Values estimated by a neural network for real and hypothetical materials (not simulated directly)

With ML-r2SCAN+rVV10, we obtain for Na₃Sr₂Br₃F₄ (space group No. 14) a cohesive energy E_c of 4.26 eV/atom.